formula	space group	system	method	remark	electron affinity [eV]
CoDyBaO4(110) surface	I4mm	from the bulk band edges	ML-r2SCAN+U	4f levels left out	3.90
InSb2Te4I(010) surface	C2/m	from the bulk band edges	ML-HSE06	-	4.50
GaNaSeS(010) surface	Cc	from the bulk band edges	ML-HSE06	-	2.83
SiAsO4(010) surface	Cmcm	from the bulk band edges	ML-r2SCAN+U	-	3.81
La4GeS4	Pa-3	(100) surface, from the bulk band edges	ML-r²SCAN	-	3.06
SnNa2K2O4(100) surface	P21/c	from the bulk band edges	ML-r²SCAN	-	0.80
SrBa2SO6(11-1) surface	C2/m	from the bulk band edges	ML-r²SCAN	-	-0.35
YAgO2(001) surface	I41/amd	from the bulk band edges	ML-r²SCAN	-	2.92